Machine-learning estimates, not calculations

## CuPd (110)–Y2SiO5 (−111) (X2 oxyorthosilicate type) interface
estimated r2SCAN+rVV10 results
remark: this method failed a lab check: a work of adhesion's change between two substrates
work of separation: 1.12 J m-2

## orthorhombic Pt3Ge2 (100) covered by cubic HfRu (111)
estimated r2SCAN+rVV10 results
work of separation: 4.28 J m-2

## anti-ThCr2Si2-type Gd2BiO2 (001) covered by B2 TbMg (110)
estimated r2SCAN+rVV10 results
work of separation: 2.02 J m-2

## Hf (0001)–Li2SiO3 (100) (lithium metasilicate type) interface
estimated r2SCAN+rVV10 results
remark: this method failed a lab check: a work of adhesion's change between two substrates
work of separation: 0.97 J m-2

## zircon-type YVO4 (110) covered by hexagonal GaN (10-10)
estimated r2SCAN+rVV10 results
work of separation: 1.31 J m-2

## tetragonal Ca4As2O (001) covered by rhombohedral YOF (0001)
estimated r2SCAN+rVV10 results
work of separation: 0.47 J m-2

## trirutile MgTa2O6 (100) covered by orthorhombic AuSn4 (010)
estimated r2SCAN+rVV10 results
remark: this method failed a lab check: work of separation
work of separation: 0.41 J m-2

## P63/mmc Cd(10-10) on P-31c Ti3O(10-10)
estimated r2SCAN+rVV10 results
work of separation: 2.44 J m-2

## tetragonal BaNb7O9 (001) covered by rhombohedral NiS (10-11)
estimated r2SCAN+rVV10 results
work of separation: 1.19 J m-2

## CuPd (110)–TaN-terminated Ta2N (10−11) (ε-Fe2N type) interface
estimated r2SCAN+rVV10 results
remark: this method has passed no lab check, and failed one on pairs that react
work of separation: 3.16 J m-2

## cubic Ge (100) covered by orthorhombic LaRh (010)
estimated r2SCAN+rVV10 results
remark: this method failed a lab check: work of separation
work of separation: 3.08 J m-2

## hexagonal ZnO (0001)A covered by hexagonal Hf (0001)
estimated r2SCAN+rVV10 results
remark: this method failed a lab check: work of separation
work of separation: 5.4 J m-2

## Immm Sr2PdO3(101) on R-3m NaInS2(10-11)
estimated r2SCAN+rVV10 results
work of separation: 1.29 J m-2

## orthorhombic NiGe (011) covered by bcc Mo (110)
estimated r2SCAN+rVV10 results
work of separation: 3.39 J m-2

## I41md NbP(101) on Cmmm BiTi8O7(010)
estimated r2SCAN+rVV10 results
work of separation: 2.11 J m-2

## orthorhombic V2MoO8 (010) covered by tetragonal MoSi2 (101)
estimated r2SCAN+rVV10 results
remark: this method failed a lab check: work of separation
work of separation: 2.09 J m-2